Formula, Symmetry, Case, Functional, Predicted band gap energy at the crystal face [eV]
trigonal barium cadmium niobate, P3̄m1, (101̄0) face, ML-DFT (r2SCAN), 2.9